Neural-network predictions for materials that may not exist (not calculations).

ML-r2SCAN predicts that Ba4Zr3Al5ZnPd3 in Pmmm has a highest plasma frequency of 3.07 eV.
ML-r2SCAN+rVV10 predicts that La4PtSe3 in Cmmm has a highest plasma frequency of 2.71 eV.